Machine-learning estimates, not calculations

When S atom at an interstitial site, q = -2 in LiTaO3 in R3c (rhombohedral) is calculated with ML-HSE06, the migration enthalpy is 1.12 eV.